Estimated by a model fitted to DFT

Within ML-estimated HSE06, the Zn(Mo)–Liᵢ center in 2H-MoS₂ (P6₃/mmc, No. 194) is found to have a binding energy of the complex (> 0 is attractive) for Zn(Mo)′′ + Liᵢ• -> (Zn(Mo)-Liᵢ)′ of 1.11 eV.

Within surrogate HSE06, the In(Hf)–La(Hf) center in monoclinic HfO₂ (P2₁/c, No. 14) is found to have a binding energy of the complex (> 0 is attractive) for In(Hf)′ + La(Hf)′ -> (In(Hf)-La(Hf))′′ of -0.06 eV.